Neural-network predictions for known or invented materials

crystal & symmetry & functional & remark & maximum zone-center phonon frequency (no LO-TO splitting) [cm⁻¹] \\
\hline
MnAg₂Cl₄ & Cmmm, No. 65 & ML-HSEsol & without LO-TO splitting & 248 \\
TcIn₄SmSr₄O₁₃ & P2₁/c, No. 14 & ML-r²SCANh & without LO-TO splitting & 688 \\
TiBaOCl₄ & Pca2₁, No. 29 & ML-HSE & without LO-TO splitting & 812 \\
Zr₃Ac₂K₂O₁₀ & I4/mmm, No. 139 & ML-r²SCANh & without LO-TO splitting & 804 \\
V₂NiO₅ & Pmmn, No. 59 & ML-PBEsol+U & without LO-TO splitting & 916 \\
Li₂NiSnP₂O₈ & P2₁/m, No. 11 & ML-r²SCAN+U+rVV10 & without LO-TO splitting & 1156 \\
SrCa2(PO4)2 & R-3 & ML-r²SCAN+U & without LO-TO splitting & 1077 \\
KAgPuS3 & Cmcm & ML-r²SCAN+rVV10 & without LO-TO splitting & 300 \\
Hf2P3O8 & P-1 & ML-PBEsol+U & without LO-TO splitting & 1050 \\
AlMg₂CuSe₄ & I4̄2m, No. 121 & ML-r²SCAN & without LO-TO splitting & 358 \\
NbTm₂O₃ & P3̄1m, No. 162 & ML-r²SCAN & without LO-TO splitting & 569 \\
CaMgPd & Pnma & ML-r²SCAN & without LO-TO splitting & 260 \\